* amorphous Nb0.6Si0.4O1.4N0.6 on Si: ML-r²SCAN with hybrid band edges (remark: a learned potential made the glass; this method failed a lab check) conduction-band offset (insulator minus the semiconductor) 0.2 eV